# Predictions of a model fitted to DFT for possibly hypothetical materials

1. Au2 Ba4 Sr1 [Ima2]: ML-DFT-r2SCAN intraband plasma frequency 1.60 eV
2. B4 Ga1 Hg4 In3 Se16 [P$\bar{1}$]: ML-r2SCAN+rVV10 effective mass (holes) 1.76 m_0
3. K2LaAcS4 [P2/m], (001) surface: ML-r2SCAN+rVV10 ionization potential 3.10 eV
4. Ca1 In4 La1 Pt2 [Cmm2]: ML-DFT-r2SCAN intraband plasma frequency 3.69 eV
5. interface of GaAs$_{1-x}$Sb$_{x}$ (x = 0.3125) with In$_{0.5625}$Ga$_{0.4375}$P$_{0.5625}$Sb$_{0.4375}$ on a (001) InAs substrate: ML-HSE06 + spin-orbit coupling (remark: this method failed a lab check) conduction band discontinuity ΔE$_{c}$ (positive if higher in In$_{0.5625}$Ga$_{0.4375}$P$_{0.5625}$Sb$_{0.4375}$) 0.24 eV
6. amorphous aluminum lanthanum barium oxynitride (Al$_{0.73}$La$_{0.18}$Ba$_{0.09}$O$_{1.022}$N$_{0.288}$): ML-DFT-r2SCAN (remark: a learned potential made the glass) ε(0) 12.8
7. O14 Ti11 [P$\bar{1}$]: ML-HSE06, on the structure from r2SCAN+U electronic dielectric constant 8.6
8. Ac3 Br11 H3 I1 Lu2 [P1]: ML-DFT-r2SCAN effective mass (holes) 4.7 m_0
9. As1 Ca6 Mo2 P1 Re2 [Cm]: ML-DFT-r2SCAN bulk modulus B 50.6 GPa
10. YZr2Ag4H3Cl18 [P1]: ML-r2SCAN+rVV10 effective mass (holes) 6.5 m_0
11. amorphous Zr46K31Ge23 oxide: ML-DFT-r2SCAN (remark: a learned potential made the glass) ε(0) 13.0
12. Sn impurity in Mo at T = 400 K: ML-DFT-r2SCAN free energy change per solute atom on segregation from the bulk to grain boundaries -0.95 eV
13. C18H15N3O [P21]: ML-r2SCAN+rVV10 electron effective mass m* 6.7 m_0
14. a-SiO$_{2}$/a-HfO$_{2}$ interface with Ga–Li oxide interlayer (cation ratio 75:25): ML-DFT-r2SCAN (remark: a learned potential made the glass; this method failed a lab check; the HfO2 is largely crystalline) threshold-voltage change (ΔV$_{TH}$) -0.296 V
15. Cl1 Li3 Se3 Te1 [R3m]: ML-r2SCAN+rVV10 (remark: without LO-TO splitting) highest-frequency Γ mode without LO–TO splitting 369 cm⁻¹
16. La1 O4 Pd3 [Pm$\bar{3}$n], (111)-oriented surface: ML-DFT-r2SCAN work function Φ 4.18 eV
17. amorphous silicon yttrium tantalum titanium oxynitride (Si$_{0.47}$Y$_{0.3}$Ta$_{0.16}$Ti$_{0.07}$O$_{1.175}$N$_{0.503}$): an ML model of a learned potential dens. 4.57 g/cm3
18. interface of Mg$_{x}$Zn$_{1-x}$O (x = 0.3125) with Al$_{x}$Ga$_{1-x}$N (x = 0.8125) on a (0001) GaN substrate: ML-HSE06 + spin-orbit coupling (remark: this method failed a lab check) valence band discontinuity ΔE$_{v}$ (positive if higher in Mg$_{0.3125}$Zn$_{0.6875}$O) 0.29 eV
19. interface of LaInO$_{3}$ with Y$_{0.5}$Bi$_{0.5}$Sc$_{0.75}$Lu$_{0.25}$O$_{3}$ on a (001) Sr$_{0.5}$Ca$_{0.5}$HfO$_{3}$ substrate: an ML model of a dielectric-dependent hybrid + spin-orbit coupling (remark: this method failed a lab check) conduction band discontinuity ΔE$_{c}$ (positive if higher in Y$_{0.5}$Bi$_{0.5}$Sc$_{0.75}$Lu$_{0.25}$O$_{3}$) -0.04 eV
20. Ag2 F6 Sr1 [P2$_{1}$/m]: ML-r2SCAN+rVV10 predicted energy gap 1.10 eV
21. Tl(0001) in contact with rutile-type OsO$_{2}$(101): ML-r2SCAN+rVV10 (remark: this method failed a lab check) work of separation 1.21 J/m^2
22. amorphous Ge$_{0.5}$Ba$_{0.27}$Nb$_{0.23}$O$_{1.85}$: ML-r2SCAN+rVV10 (remark: a learned potential made the glass) formation energy per atom -2.43 eV per atom
23. amorphous Al$_{0.62}$Y$_{0.31}$P$_{0.07}$O$_{1.57}$: ML-r2SCAN with HSE06's shift (remark: a learned potential made the glass; this method failed a lab check) predicted Tauc-plot optical bandgap 5.95 eV
24. Ag2FeBS4 [I-4], S on Fe's site: ML-r2SCAN with HSE06 band edges (remark: further charges may be stable) donor level (+/0) above E$_{v}$ 0.57 eV
25. Al1 Cr1 Ga1 V1 [P$\bar{3}$m1]: ML-DFT-r2SCAN ΔE$_{f}$ -0.19 eV per atom
26. Ge4 Se5 Sn1 [Pnma]: ML-r2SCAN+rVV10 bulk modulus B 28.8 GPa
27. ZrAl$_{3}$(001)/Ge(100) interface: ML-r2SCAN+rVV10 with HSE06 band edges (remark: this method failed a lab check) Schottky barrier Φ$_{n}$ 0.62 eV
28. Cu1 P10 [P$\bar{1}$], As$_{\mathrm{P}}$ defect, at the chemical potential limit most favorable to the defect: ML-r2SCAN+rVV10 with HSE06 band edges (remark: further charges may be stable) formation energy with the Fermi level at midgap -0.03 eV
29. Ga1 Mn1 Zr6 [Pm$\bar{3}$], (100)-oriented surface: ML-DFT-r2SCAN work function Φ 3.55 eV
30. InAlP$_{2}$(001)/Ca interface: ML-DFT-r2SCAN interfacial energy γ -2.73 J/m^2
31. RbCa2Br5 [I4/mcm], Br vacancy, in the growth that favours it most: ML-r2SCAN+rVV10 with HSE06 band edges (remark: further charges may be stable) formation energy with the Fermi level at midgap -0.21 eV
32. Al3 As1 O4 [P$\bar{3}$m1]: ML-GW (G0W0 from r2SCAN) predicted energy gap 1.90 eV